These calculated values have been blurred a little, so none is exact.

Next is a SiH/WS2 van der Waals heterostructure, where approximate r²SCAN+rVV10 with HSE06 band edges puts the electron barrier from the lower sheet into the upper at 1.4 eV.
Applied to a missing O atom complexed with Zr-site La (V_O–La_Zr) in HfZrO4 (hafnium zirconium oxide) (#7, ordered arrangement of the alloy atoms), approximate PBE0 gives the transition level above valence band (-1/-3) as 6.0 eV.
Approximate HSE06 hybrid DFT predicts the transition level below conduction band (0/-1) for a substitutional Ge impurity complexed with a substitutional B impurity (Ge_C–B_C) in cubic diamond (C) to be about 4.18 eV.
The entry for a CdI2/MoSSe van der Waals heterostructure (remark: this method failed a lab check: barrier for holes) records the approximate r²SCAN+rVV10 with HSE06 band edges hole barrier from the lower sheet into the upper as about 1.18 eV.
Method: approximate r2SCAN meta-GGA; property: vacancy formation energy; structure: the Co–vacancy pair moving on the Ru sublattice in Ru (#194, hcp); value: about 3.0 eV.
The segregation energy (from the interior of Al0.25Ga0.75N) that approximate HSE06 hybrid DFT assigns to the Bi-on-N substitutional defect at the interface of Al0.25Ga0.75N on (0001)-oriented GaN (incorporated dose: 2.85x10^14 at/cm2) is about -0.5 eV.
Next is the Bi-on-N substitutional defect at the interface of AlN on (0001)-oriented GaN (incorporated dose: 2.85x10^14 at/cm2), where approximate r2SCAN meta-GGA puts the segregation energy (from the interior of AlN) at about -2.12 eV.
Turning to Fm-3m NaF(100) on P21 HfZrO4(001) [ferroelectric hafnia (100)], the approximate r²SCAN+rVV10 with HSE06 band edges conduction offset (film less substrate) amounts to 1.20 eV.
The short answer is that the approximate r²SCAN+rVV10 with HSE06 band edges valence offset (film less substrate) for SiO2(101) (P41212) on hexagonal BN(0001) is -2.06 eV.
At the approximate HSE06 hybrid DFT level, the metastable transition level below conduction band (0/-1) for La on Sr's site next to a vacancy of Ti in tetragonal SrTiO3 (I4/mcm) (remark: sensitive to the host's soft mode; the perfect host can distort, which the reference lacks; the host may rearrange around La_Sr–v_Ti(0); La_Sr–v_Ti can rearrange into a lower defect) is about 2.6 eV.
The approximate r2SCAN meta-GGA value of the upper bound on the migration barrier (in all three dimensions) for interstitial Au diffusion in InGaAs2 (indium gallium arsenide) (#115, ordered zinc-blende, charge state +1) is 0.33 eV.
Based on approximate HSE06 with spin–orbit coupling, the electron barrier from the first layer into the second for the Hg0.125Zn0.875S0.1875Se0.8125–GaAs heterointerface on a (110) GaAs substrate (remark: this method failed a lab check: barrier for electrons) is estimated at about 0.07 eV.
